Surrogate-model predictions

When F on As's site next to interstitial Li in zinc-blende GaAs is calculated with ML-estimated HSE06, the charge-neutral pair binding energy is 0.67 eV.

We ran estimated HSE06 on a complex of a Be_Ge substitution and antimony in place of one germanium atom in rutile GeO2 (P42/mnm) and found that its binding energy, neutral complex from neutral partners is 3.59 eV.

We ran ML-estimated HSE06 on diffusing In interstitials [+1] in β-Ga2O3 and found that its migration energy is 0.91 eV.

When the nearest-neighbour pair of Sb occupying one Ca site and Na occupying one Ca site in fluorite CaF2 is calculated with estimated HSE06 (remark: shallow levels aren't counted), the 0/-2 transition level relative to the CBM (downward) is 2.53 eV.

When Bi on Si's site next to interstitial vanadium (V, which isn't a vacancy) in diamond cubic Si (Fd-3m) is calculated with ML-estimated HSE06 hybrid DFT, the binding energy of the complex for (Bi_Si–vanadium_i)^{×} from Bi_Si^{×} + vanadium_i^{×} (> 0 is attractive) is 0.55 eV.

We ran estimated HSE06 on the Ti_Sn-Mn_i complex in rutile SnO2 (P42/mnm) (remark: shallow levels aren't counted) and found that its location of ε(+3/+2) above the valence band edge is 1.37 eV.

When the interstitial Se atom with charge -2 in Al2O3 (corundum) is calculated with ML-predicted HSE06, the kinetic barrier to long-range diffusion is 2.14 eV.

We ran ML-predicted HSE06 on Fe substituting for Si with the B_Si substitutional defect as its nearest neighbour in α-quartz SiO2 and found that its binding energy (attraction positive) for B_Si(-1) + Fe_Si(0) → B_Si–Fe_Si(-1) is 0.66 eV.

When vacancy-mediated Nb_Si (V_Si partner) [-1] in SiC (F-43m) (3C) is calculated with ML-estimated r2SCAN, the migration enthalpy is 4.47 eV.

When an extra, interstitial Fe atom next to an extra, interstitial O atom in monoclinic HfO2 is calculated with ML-predicted HSE06, the binding energy at E_F = the conduction band's bottom is -0.05 eV.

When interstitial oxygen diffusion in InP (F-43m) (zinc-blende, charge -2) is calculated with ML-r2SCAN, the migration barrier is 1.86 eV.

When P at a site normally held by Zn and substitutional Cl on the S site on neighbouring sites in zinc-blende ZnS (F-43m) is calculated with ML-predicted HSE06, the binding energy (attraction positive) for Cl_S(+1) + P_Zn(-1) → Cl_S–P_Zn(0) is 1.19 eV.

We ran surrogate HSE06 on the first-neighbour pair formed by Na at a site normally held by Ga and the Ga monovacancy in wurtzite GaN (P63mc) (remark: shallow levels aren't counted) and found that its ε(-1/-2) measured down from the conduction band edge is 1.09 eV.

We ran ML-predicted r2SCAN on substitutional Nb on the In sublattice diffusing with a In vacancy [-1] in bixbyite In2O3 and found that its long-range migration barrier is 3.03 eV.

We ran ML-estimated HSE06 on a C_N substitution next to C at a Si site in β-Si3N4 and found that its binding energy (positive if they attract) (C_N(+1) + C_Si(0) → C_N–C_Si(+1)) is 2.2 eV.

When Ga on the N site paired with a N vacancy in rock-salt TiN is calculated with ML-r2SCAN, the rate-limiting migration barrier is 3.69 eV.